Properties predicted by machine learning for possibly hypothetical materials (not simulated directly)

Sr2SeMoO6 [P21/c]
functional: ML-r²SCAN+U
vibrational free energy (1000 K): -271 meV/atom